Estimates, from a fitted model

# ML-estimated Debye temperature Θ_D [kelvin]; ML-estimated formation enthalpy [eV/at.]; ML-estimated volume per atom [Å³]; ML-estimated volume modulus [GPa]; ML-estimated room-temperature thermal conductivity [W/(m K)]
La0.95Ce0.05Cu0.4Te2 211, -1.38, 30, 53, 0.8
SmC2N 414, -0.71, 13.0, 135, 10
Ta0.8Tb0.2V 252, -0.04, 17.1, 149, 12
RuCu 392, 0.17, 12.8, 210, 48
NbRuSi 365, -0.70, 14.6, 231, 6.9
TaCdS2 219, -0.97, 19.7, 67, 8
CaNb3Bi4 205, -0.29, 24, 81, 4.4
LaSr0.7Ba0.3NiO4 381, -2.70, 13.4, 127, 3.0
NbSe0.99Ga0.01S 237, -1.09, 21, 47.5, 4.5
Cs2LaO3 208, -2.37, 24, 45.5, 1.2
EuSnGe 211, -0.65, 26, 50.0, 9
Nb0.21Ti0.79Se2 231, -1.15, 22, 41.8, 2.6
NbNi2B 438, -0.46, 11.0, 231, 16
Ba6Ni25Te27 197, -0.55, 23, 51, 9
InBMn 377, -0.11, 13.4, 98, 11
Sr0.3Ni0.7PBr3 144, -0.85, 28, 16.3, 1.2
PtSb1.68Pb0.32 238, -0.45, 23, 127, 2.6
RbMgTe2 149, -1.03, 37, 19.1, 2.1
VPd2Pt 325, -0.23, 14.3, 206, 35
Sr2Y(CuO2)4 388, -1.97, 12.6, 117, 4.0
YbSi2Pd 309, -0.79, 17.3, 117, 16
ErFeTe5 176, -0.59, 28, 36.0, 3.6
LiAg2BiSe2S 174, -0.47, 22, 39.5, 0.30
Ba6Mo6N 140, 0.01, 31, 32.3, 1.5